Learned estimates of DFT results for known or invented materials

| Formula | Symmetry | System | Functional | Remark | Result |
|---|---|---|---|---|---|
| Fe2SiTe8Zn3 | Aem2, orthorhombic | - | ML-HSE06 | - | predicted E_gap 1.07 eV |
| FeO4Sc7 | Cm, monoclinic | - | ML-r²SCAN | - | formation energy -2.13 eV atom⁻¹ |
| Cu2NiZn5 | I4/mmm, tetragonal | - | ML-r²SCAN | - | predicted E_gap 0.00 eV |
| C20H12Ag2O4 | C2/c | (20-1) surface, from the bulk band edges | ML-r²SCAN | - | ionisation energy 5.36 eV |
| tetragonal Li2CN2 (101)/cubic CeO2 (110) interface | - | - | ML-r2SCAN+rVV10 | this method failed a lab check | work of separation 1.10 J/m2 |
| Hf6InMg | P4/mmm, tetragonal | - | ML-r²SCAN | - | formation energy -0.02 eV atom⁻¹ |
| O3PbSn | Pnma, orthorhombic | tin self-interstitial | ML-DD-RSH-CAM | further charges may be stable | ε(0/+) − Ev 3.06 eV |
| Si27.7Mg10.8O52.3N9.2 glass | - | - | ML-r2SCAN+rVV10 | a learned potential made the glass | formation energy per atom -2.65 eV atom⁻¹ |
| H in Ru at 550 K | - | - | ML-r²SCAN | - | segregation free energy at grain boundaries (ΔF_seg) -0.51 eV |
| amorphous Hf66Zr17Lu11Al6 oxide | - | - | ML-r2SCAN+rVV10 | a learned potential made the glass | formation energy per atom -3.71 eV atom⁻¹ |
| glassy iron-tungsten-boron (75 at.% Fe, 9 at.% W and 16 at.% B) | - | - | ML-r²SCAN | a learned potential made the glass; the modulus is about 15% above a fully relaxed glass's | elastic modulus 171 GPa |
| Mn2O12RuSr6 | C2/m, monoclinic | - | ML-r2SCAN+U | - | predicted E_gap 0.00 eV |
| Co5O10Ta | P2_1/c, monoclinic | - | ML-r²SCAN | - | hole effective mass mp* 8.0 mₑ |
| Cr2TeSeO8 | C2/m | - | ML-r2SCAN+rVV10 | without LO-TO splitting | top zone-centre optical mode 824 cm⁻¹ |
| AlAsCdSe | R3m, rhombohedral | indium dopant on a cadmium site | ML-r2SCAN+rVV10 with HSE06 band edges | further charges may be stable | ε(0/+) − Ev 2.00 eV |
| Co3Ga3GdSc6Tc9 | P6_3/mmc, hexagonal | - | ML-r²SCAN | - | bulk modulus 161 GPa |
| Cr2F12K3Rb3 | R-3, rhombohedral | at 300 K | ML-r2SCAN+U | - | lattice thermal conductivity without isotope scattering 0.86 W/(m K) |
| hexagonal Cd (10-11)/olivine-type Ca2GeO4 (101) stack | - | - | ML-r2SCAN+rVV10 with HSE06 band edges | this method failed a lab check | electron injection barrier 1.72 eV |
| Al15.3Si12.5P6.9O65.3 glass | - | - | ML-r2SCAN with HSE06's shift | a learned potential made the glass; this method failed a lab check | predicted Tauc gap 6.80 eV |
| cubic BaMoO3 (110)/tetragonal HgCdTe2 (100) [zincblende (110)] interface | - | - | ML-r2SCAN+rVV10 | this method failed a lab check | work of separation 0.71 J/m2 |
| β-Al0.25In0.5Ga1.25O3/β-AlGa0.75In0.25O3 heterostructure, (010) orientation, at the in-plane lattice constant of β-Al0.5Ga1.5O3 | - | - | an ML model of a dielectric-dependent hybrid+SOC | this method failed a lab check | Ec(β-AlIn0.25Ga0.75O3) - Ec(β-Al0.25In0.5Ga1.25O3) 0.98 eV |
| Nb3Sn on ZnTe(001) | - | - | ML-r²SCAN | - | energy per unit interface area 0.86 J/m2 |
| In0.4375Al0.5625As0.75P0.25/Ga0.5625Al0.4375As heterostructure, (001) orientation, at the in-plane lattice constant of GaAs0.125P0.875 | - | - | ML-HSE06+SOC | this method failed a lab check | Ev(In0.4375Al0.5625As0.75P0.25) - Ev(Al0.4375Ga0.5625As) -0.04 eV |
| Ag2NbO3 | R-3 | (0001) surface | ML-r2SCAN+rVV10 | - | E_vac − EF 4.45 eV |
| glassy nickel-aluminum-calcium (80 at.% Ni, 15 at.% Al and 5 at.% Ca) | - | - | ML-r²SCAN | a learned potential made the glass | mass density ρm 7.38 g/cm³ |
| a-Dy0.6Al0.4O1.5–1L-WSe2 interface | - | - | ML-r2SCAN with hybrid band edges | a learned potential made the glass; this method failed a lab check; 4f levels left out | electron tunneling barrier 2.42 eV |
| Al2Zn12GaGe3 | P4/mmm | - | ML-r²SCAN | - | plasma frequency 7.08 eV |
| BaAgSb | P63/mmc | (0001) surface | ML-r2SCAN+rVV10 | - | surface energy γ 0.88 J/m2 |
| Li4O3 | P6_3mc, hexagonal | cobalt dopant on a lithium site | ML-r2SCAN with HSE06 band edges | further charges may be stable | ε(-/0) − Ev 4.30 eV |
| PbVOF5 | Pbcm | - | ML-HSE06 | - | predicted E_gap 3.91 eV |
| Si32.7Sr1O66.3 glass | - | - | ML-HSE06 | a learned potential made the glass | predicted electronic band gap taking tail states into account 5.97 eV |
| germanium-selenium glass (63 at.% Ge and 37 at.% Se) | - | - | ML-r2SCAN+D3 | a learned potential made the glass | formation energy per atom -0.05 eV atom⁻¹ |